According to ML-r2SCAN+rVV10, Ni(111) on Nb-ended Nb₂AlC(0001) (remark: this method failed a lab check) has a W_sep of 5.38 J/m².

According to ML-r2SCAN+rVV10, the (001) facet of Rb₂LiScAs₂ (P2₁) has an ionization energy of 1.76 eV.

At the ML-DFT (r2SCAN) level, the (0001) facet of MnBe₂B₂ (R3̄m) shows a specific surface energy of 1.62 J/m².

According to ML-r2SCAN+rVV10 with HSE06 band edges, orthorhombic FeAl₆(001)/cubic LiCl(100), coincidence cell 2 (remark: this method failed a lab check) has an n-SBH of 3.49 eV.

According to ML-r2SCAN+rVV10, C5H4O3 (P212121) (remark: without LO-TO splitting) has an ω_max(Γ) of 3269 1/cm.

According to ML-r2SCAN+rVV10, a Pb(110) contact to 1L-WSi₂N₄ has a work of adhesion W_adh for rigid separation of 0.29 J/m².

According to ML-DFT (r2SCAN), Bi at infinite dilution in rhodium has an E_sol relative to the pure solute element of 0.99 eV.

At the ML-r2SCAN+rVV10 level, two-layer CrPdTe₃ (remark: this method failed a lab check) shows a work of separation W_sep of 0.515 J/m².

According to ML-DFT (r2SCAN), Sc₂PtRh₄MnP₂ (P4/mbm) has a formation energy from the elements of -1.03 eV/atom.

At the ML-r2SCAN+rVV10 level, Cs3GaP2 (C2/c) (remark: without LO-TO splitting) shows an ω_max(Γ) of 375 1/cm.

At the ML-HSE06 + SOC level, an AlAs/Si₀.₇₁₈₇₅Ge₀.₂₁₈₇₅Sn₀.₀₆₂₅ heterostructure grown on GaAs(110) (remark: this method failed a lab check) shows a CBO (second layer relative to the first layer) of -0.23 eV.

At the ML-r2SCAN+rVV10 level, Al₂₆Si₂₄Te₂₀Se₃₀ glass (at.%) (remark: a learned potential made the glass) shows a gravimetric density of 3.82 g/cm3.

At the ML-DFT (r2SCAN) level, Ba12Sr8Ge10Bi25 (P2/m) shows a formation energy from the elements of -0.79 eV/atom.

At the ML-DFT (r2SCAN) level, Pd7SnBi2As2 (I4/mmm) shows a free-carrier plasma frequency of 4.50 eV.

At the ML-RPBE level, the (110) facet of TiNiCu (I4mm) shows a RPBE adsorption energy of H of -0.54 eV.

At the ML-DFT (r2SCAN) level, Mg3Ru8Eu (R3m) shows a bulk modulus of 162 GPa.

According to ML-r2SCAN+rVV10, Mg₈₇La₁₃ glass (at.%) (remark: a learned potential made the glass) has a formation energy of 0.04 eV/atom.

At the ML-HSE06 + SOC level, a MgSe/Cd₀.₅Hg₀.₅S heterostructure grown on InAs(001) (remark: this method failed a lab check) shows a CBO (second layer relative to the first layer) of -1.58 eV.

At the ML-DFT (r2SCAN) level, CaAg₂Rh (I4/mmm) shows a bulk modulus of 87 GPa.

According to ML-r2SCAN+rVV10, bilayer ScPSe4 (remark: this method failed a lab check) has a work of separation W_sep of 0.249 J/m².

At the ML-DFT (r2SCAN) level, MoRh₆Ge₂ (C2/m) shows a free-carrier plasma frequency of 3.12 eV.

According to ML-HSE06 + SOC, an AlP₀.₃₁₂₅As₀.₆₈₇₅/In₀.₆₂₅Ga₀.₃₇₅As₀.₈₁₂₅P₀.₁₈₇₅ heterostructure grown on InP(001) (remark: this method failed a lab check) has a VBO (first layer relative to the second layer) of -0.38 eV.

According to ML-r2SCAN+rVV10, cubic SrPd₂(111) deposited on cubic HfO₂(111) (remark: this method failed a lab check) has a W_sep of 0.96 J/m².

At the ML-r2SCAN+rVV10 level, cubic TiN(100) deposited on hexagonal Mg(101̄0) (remark: this method failed a lab check) shows a W_sep of 1.10 J/m².